A fitted model's guesses (not calculations):

- GdLa17O24Br6 (P2/m, No. 10): ML-HSE06, on the structure from r2SCAN ε_inf 3.7